Estimates for ideal, clean interfaces

ML-predicted r2SCAN+rVV10 predicts that Pnma Co2Si(100) on Fm-3m Pd(111) has a work of interfacial separation of 4.21 J/m2.
ML-predicted r2SCAN+rVV10 gives rhombohedral Ca2PI(10-14) on top of tetragonal BiOI(001) a work of interfacial separation of 0.29 J/m2.
ML-predicted r2SCAN+rVV10 gives orthorhombic YGe3(010) on top of pyrite-type CuS2(100) a work of interfacial separation of 2.34 J/m2.
ML-predicted r2SCAN+rVV10 gives pyrite-type RuTe2(100) on top of stannite Cu2CdGeTe4(001) a work of interfacial separation of 0.73 J/m2.
ML-predicted r2SCAN+rVV10 predicts that tetragonal Ni3P(110) on top of cubic LaP(100) (remark: this method failed a lab check: work of separation) has a work of interfacial separation of 1.81 J/m2.
ML-predicted r2SCAN+rVV10 predicts that C15 HfMo2(110) on top of cubic LaRu2(100) has a work of interfacial separation of 4.27 J/m2.
ML-predicted r2SCAN+rVV10 predicts that orthorhombic Zn2SnO4(100) [spinel (110)] on top of cubic GaSb(110) has a work of interfacial separation of 1.28 J/m2.
ML-predicted r2SCAN+rVV10 gives 1:2 ordered perovskite Ba3MgNb2O9(11-20) on top of cubic PbTiO3(100) a work of interfacial separation of 1.83 J/m2.
ML-predicted r2SCAN+rVV10 gives cubic ScPt3(111) on top of orthorhombic OsP2(010) (remark: this method failed a lab check: work of separation) a work of interfacial separation of 3.6 J/m2.
ML-predicted r2SCAN+rVV10 gives P6/mmm AlB2(10-12) on P63/mmc Co(10-11) a work of interfacial separation of 3.61 J/m2.
ML-predicted r2SCAN+rVV10 predicts that MoSi2-type TaNi2(001) on top of trigonal PtSe2(0001) has a work of interfacial separation of 1.9 J/m2.
ML-predicted r2SCAN+rVV10 gives Pm-3m RuAl(110) on P63/mmc BN(0001) (remark: this method failed a lab check: work of separation) a work of interfacial separation of 0.46 J/m2.
ML-predicted r2SCAN+rVV10 gives rhombohedral As(0001) on top of rhombohedral SnSb2Te4(0001) (remark: this method failed a lab check: work of separation) a work of interfacial separation of 0.26 J/m2.
ML-predicted r2SCAN+rVV10 predicts that P-6m2 WN(0001) on Pm-3m Sc3InN(110) has a work of interfacial separation of 4.52 J/m2.
ML-predicted r2SCAN+rVV10 gives Y(0001)/rock salt-structured BaO(110) (remark: this method failed a lab check: a work of adhesion's change between two substrates) a work of separation (WoS) of 1.5 J/m2.
ML-predicted r2SCAN+rVV10 gives monoclinic Nb2Se(100) on top of hexagonal Mg(10-10) a work of interfacial separation of 1.45 J/m2.
ML-predicted r2SCAN+rVV10 gives orthorhombic Y3TaO7(110) on top of enargite-type Cu3PSe4(010) a work of interfacial separation of 0.81 J/m2.
ML-predicted r2SCAN+rVV10 gives tetragonal NbPd3(101) on top of trigonal CaO2H2(0001) (remark: this method failed a lab check: work of separation) a work of interfacial separation of 1.22 J/m2.
ML-predicted r2SCAN+rVV10 gives F-43m InP(110) on Pnma Sr3SiO(001) a work of interfacial separation of 1.43 J/m2.
ML-predicted r2SCAN+rVV10 predicts that CuPd(110) on Sb2O3(100) (valentinite structure) (remark: this method failed a lab check: a work of adhesion's change between two substrates) has a work of separation (WoS) of 0.75 J/m2.
ML-predicted r2SCAN+rVV10 gives Pt(111)/TiO2(110) (brookite type) (remark: this method failed a lab check: a work of adhesion's change between two substrates) a work of separation (WoS) of 0.86 J/m2.
ML-predicted r2SCAN+rVV10 predicts that cubic SiC2N4(110) on top of chalcopyrite AgGaTe2(101) has a work of interfacial separation of 0.41 J/m2.
ML-predicted r2SCAN+rVV10 gives HfO2(010) (Pbca) on top of cubic RbI(110) a work of interfacial separation of 0.53 J/m2.
ML-predicted r2SCAN+rVV10 predicts that Pm-3n Mo3Ge(100) on R-3c Al2O3(01-12) (remark: this method failed a lab check: work of separation) has a work of interfacial separation of 1.79 J/m2.